Estimates, from a fitted model

For each compound: ML-estimated bandgap [eV]; ML-estimated high-frequency dielectric constant
ZnNaBO3 (P-1): 3.12, 2.70
CMn2NiO5: 3.61, 3.72
CuBaSbTe3: 0.83, 11.3
Cs5SiP2.25As0.75: 1.40, 5.7
Tl12As4S13: 1.80, 8.2
La3Ga5O12 (Ia-3d): 4.40, 3.74
Ag2RbTeS6: 2.05, 6.1
In2Ge0.85As0.15Te3: 0.81, 15.9
Mn2TbSb2: 0.33, 11.8
Be3Na4P3ClO12: 7.12, 2.31
CaBaB5H2O10Cl: 6.63, 2.79
Eu0.7Sr0.3MnO3: 1.24, 6.6
Cs0.1K0.9EuPSe4: 1.96, 5.1
Cd0.2Mn0.8Te: 1.84, 7.5
HgAlCsF6: 5.33, 2.16
SnZr0.4Ti0.6Se3: 0.72, 13.4
SrSF (C2/m): 2.80, 3.36
BaHfN1.6As0.4: 1.34, 7.5
TlIn0.3Er0.7Te2: 0.86, 10.1
Rb2AgBiCl6: 2.67, 3.79
ScAl0.95Ga0.05AgS3.5: 2.35, 6.2
Cu2NiSn0.2Ge0.8Se4: 1.15, 12.4
LiGa0.84In0.16S2: 3.76, 4.46
BaAg2GeSe2O2: 1.91, 5.6
Rb0.3Cs1.7MgI4: 4.66, 3.11
C4O2BrN2Cl: 3.44, 3.05
KCd2BCl2O3 (R32): 4.90, 2.51
Hg3Se4: 0.95, 10.4
Cr2Cu0.42Se2.76S0.24: 0.83, 11.3
Sr2Ga0.98Au0.02NbO6: 3.64, 4.35
GeSb: 0.63, 19.3
Cd2GeSe4 (I-4): 1.84, 6.8